Estimated by a model fitted to DFT

With estimated r2SCAN+rVV10, we obtain for a CoAl(110) [Pm-3m]/NbN(10-10) [P-6m2] junction an ideal work of separation of 2.65 J/m^2. Calculations on a CoSb3(110) [Im-3]/InAs(110) [F-43m] junction with estimated r2SCAN+rVV10 yield an ideal work of separation of 1.23 J/m^2. Calculations on a Li(110) [Im-3m]/TmAu(110) [Pm-3m] junction with estimated r2SCAN+rVV10 yield an ideal work of separation of 1.64 J/m^2. Calculations on a PdTe(10-10) [P63/mmc]/Sr2SnS4(100) [Ama2] junction with estimated r2SCAN+rVV10 (remark: this method failed a lab check: work of separation) yield an ideal work of separation of 0.36 J/m^2. With estimated r2SCAN+rVV10, we obtain for an Ag(100) [Fm-3m]/ZnTe(110) [F-43m] junction (remark: this method failed a lab check: work of separation) an ideal work of separation of 0.83 J/m^2. Calculations on a Nb3Pt(111) [Pm-3n]/Cu(111) [Fm-3m] junction with estimated r2SCAN+rVV10 yield an ideal work of separation of 3.49 J/m^2. Calculations on the Sr(001)/NiGe(210) interface with estimated r2SCAN+rVV10 (remark: this method has passed no lab check, and failed one on pairs that react) yield an ideal work of separation of 2.05 J/m^2. Calculations on P6422 TaSi2(0001) on P6/mmm YSi2(10-10) with estimated r2SCAN+rVV10 yield an ideal work of separation of 2.6 J/m^2.